Predictions of a model fitted to DFT for possibly hypothetical materials (not simulated directly):

AgZn7Hf8F48 in P-1, temp. 300 K by ML-r²SCAN => monoisotopic lattice thermal conductivity 1.3 W/mK
Na3Ti2AgGe6O18 in Cm by ML-r²SCAN => conduction-band effective mass 4 mₑ
V9Re5Se24 in Pmm2 by ML-r²SCAN => bulk modulus B0 61 GPa
Ba(110)/VSi2(11−21) (C40 structure) stack by ML-r2SCAN+rVV10 (remark: this method failed a lab check) => work of interfacial separation per unit area 1.7 J m⁻²
a-Si0.66Al0.28Ti0.06O1.86 by ML-r²SCAN (remark: a learned potential made the glass) => formation energy -3.0 eV atom⁻¹
Pb(001)/Zr-terminated ZrB2(0001) (aluminium diboride structure) stack by ML-r2SCAN+rVV10 (remark: this method failed a lab check) => work of interfacial separation per unit area 2.5 J m⁻²
(10-1)-oriented TbSc5N6 surface in C2/m, from the bulk band edges by ML-r²SCAN (remark: 4f levels left out) => ionization energy 3.7 eV
palladium diselenide in P21/c, point defect V_Se by ML-DD-RSH-CAM (remark: further charges may be stable) => ε(0/-) − Ev 0.7 eV
SrLiGa2As3O12 in P63/mcm by ML-r2SCAN and r2SCAN+rVV10 => high-frequency dielectric constant 3.0
Li6H14C12ClO3F3 in P-1 by ML-r2SCAN+rVV10 => conduction-band effective mass 6 mₑ
Ca2SiO4(010)/SrS2(100) by ML-r2SCAN+rVV10 with HSE06 band edges => VBO (Ca2SiO4 relative to SrS2) -3.0 eV
SrHfMgW2O10 in I-42d by ML-HSE06 => estimated band gap Eg 5.0 eV
a-ZnZrOxNy (Zn:Zr = 78:22, O:N = 62:38) by ML-r2SCAN+rVV10 (remark: a learned potential made the glass) => density ρ 5.5 g/cm3
WZn4Mn5 in P4/mmm by ML-r²SCAN => bulk modulus B0 105 GPa
CuZn4O5 in Pnnm, (150) surface by ML-r2SCAN+U => ionization energy 5.4 eV
Ba2Na9Sr9Ga3P14 in I41/amd by ML-r2SCAN+rVV10 => effective mass (holes) 1.2 mₑ